# Neural-network predictions for real and hypothetical materials

[ML-r²SCAN] a-Sr₀.₄₂Si₀.₃Ta₀.₂₈O₀.₉₁N₀.₅₄ (remark: a learned potential made the glass): estimated gap with tail states = 2.87 eV
[ML-r²SCAN+D3] a-Se₇₃Al₂₇ (remark: a learned potential made the glass): estimated gap without tail states = 1.72 eV
[ML-HSE06] a-Si₀.₇₉Y₀.₂₁O₀.₉₅N₀.₆₃ (remark: a learned potential made the glass): estimated gap with tail states = 4.47 eV
[ML-HSE06] amorphous Si78Ti22 oxynitride with 9% N (remark: a learned potential made the glass): estimated gap with tail states = 3.74 eV
[ML-HSE06] amorphous Ge19Ga6Te75 (remark: a learned potential made the glass): estimated gap without tail states = 1.25 eV
[ML-r²SCAN] amorphous MgO/TiO₂-doped SiO₂ (12 mol% MgO and 10 mol% TiO₂) (remark: a learned potential made the glass): estimated gap with tail states = 3.21 eV
[ML-r²SCAN+D3] a-Se₈₁Ge₉Si₇Ga₃ (remark: a learned potential made the glass): estimated gap without tail states = 1.70 eV
[ML-HSE06] a-Te₅₀Ge₃₄S₁₆ (remark: a learned potential made the glass): estimated gap without tail states = 1.42 eV
[ML-r²SCAN+D3] amorphous As15S62Se23 (remark: a learned potential made the glass): estimated gap without tail states = 2.03 eV
[ML-HSE06] amorphous Si51Ta36Al13 oxynitride with 11% N (remark: a learned potential made the glass): estimated gap with tail states = 4.04 eV
[ML-HSE06] a-S₇₇Ge₁₇Ga₆ (remark: a learned potential made the glass): estimated gap without tail states = 2.86 eV
[ML-HSE06] a-Ta₀.₄₃Si₀.₃₈Al₀.₁₉O₁.₆₈N₀.₃ (remark: a learned potential made the glass): estimated gap with tail states = 3.85 eV
[ML-r²SCAN+D3] amorphous As49Ge11S18Te22 (remark: a learned potential made the glass): estimated gap without tail states = 1.29 eV
[ML-HSE06] a-Si₀.₉₁Sc₀.₀₉O₁.₄₇N₀.₃₂ (remark: a learned potential made the glass): estimated gap with tail states = 4.67 eV
[ML-HSE06] a-Ga₄₈Ge₄₂Sb₁₀ (remark: a learned potential made the glass): estimated gap without tail states = 1.64 eV
[ML-r²SCAN] a-Si₀.₄₄La₀.₃₂Al₀.₂₄O₁.₂₅N₀.₃₁ (remark: a learned potential made the glass): estimated gap with tail states = 3.39 eV
[ML-HSE06] amorphous As49S16Te28Se7 (remark: a learned potential made the glass): estimated gap without tail states = 1.69 eV
[ML-r²SCAN+D3] amorphous As36Te64 (remark: a learned potential made the glass): estimated gap without tail states = 0.95 eV
[ML-HSE06] a-Se₄₅As₄₄Te₁₁ (remark: a learned potential made the glass): estimated gap without tail states = 1.94 eV
[ML-r²SCAN+D3] a-Se₄₈Te₃₈Ta₁₄ (remark: a learned potential made the glass): estimated gap without tail states = 1.17 eV
[ML-r²SCAN] a-Si₀.₄₇Sc₀.₂₅Ta₀.₁₇Al₀.₁₁O₁.₃₂N₀.₃₉ (remark: a learned potential made the glass): estimated gap with tail states = 3.06 eV
[ML-HSE06] a-TeO₂-Al₂O₃-SrO (molar ratio 69.7:12.4:18) (remark: a learned potential made the glass): estimated gap with tail states = 3.73 eV
[ML-r²SCAN] a-Si₀.₇₅Y₀.₂₅O₁.₀₆N₀.₅₄ (remark: a learned potential made the glass): estimated gap with tail states = 3.61 eV
[ML-r²SCAN] a-SiO₂-La₂O₃-Y₂O₃-Sc₂O₃ (molar ratio 79.5:9.6:7.8:3) (remark: a learned potential made the glass): estimated gap with tail states = 4.56 eV